# Output of a DFT surrogate for real and hypothetical materials (not calculations)

amorphous hafnium tantalum bismuth oxynitride (Hf0.41Ta0.34Bi0.25O0.918N0.751) by ML-r²SCAN+rVV10 (remark: a learned potential made the glass) => mass density ρm 9.4 g/cm³
Li2O45Ra3Ta2Ti18 (Cm) by ML-HSE => estimated energy gap 4.4 eV
Pu2RbSe2 (P-3m1), (10-10) surface plane by an ML model of the study of adsorption in HSE06+D4 (starting from r²SCAN's structures) => energy of adsorption of chlorine from D4-corrected HSE06 -2.6 eV
F18Si17SnTi36 (P-6m2) by ML-r²SCAN => modulus of rigidity 66 GPa
MgWO4·H2O (P-1) by ML-r²SCAN => static dielectric constant 5.7
amorphous Fe0.67H0.16Hf0.1N0.07 (density 1.870 g/cm³) by ML-r²SCAN+rVV10 (remark: a learned potential made the glass) => Young's modulus E 130 GPa
amorphous silicon barium oxynitride (Si0.84Ba0.16O0.939N0.601) by ML-r²SCAN+rVV10 (remark: a learned potential made the glass) => mass density ρm 3.2 g/cm³
Cd2CuInS4 (Pmn21) by ML-HSE => estimated energy gap 1.5 eV
Al3Cs3F18Na2Ti (Cm) by ML-GW (G0W0 from r²SCAN) => estimated energy gap 9.7 eV
Fe3Mo6O24RbTl2 (P3m1) by ML-r²SCAN+U and HSE06 => electronic part of the relative permittivity (εel) 3.7
AlGa3N4 (010) (Cm) [wurtzite (11-20)] on top of magnesium germanide (110) (Fm-3m) by ML-r²SCAN+rVV10 (remark: this method failed a lab check) => work of interfacial separation 1.4 J/m^2
strontium bismuth tantalate (100) (Cmc21)/boron suboxide (0001) (R-3m) stack by ML-r²SCAN+rVV10 with HSE06 band edges => hole barrier from SrBi2Ta2O9 into B6O -0.6 eV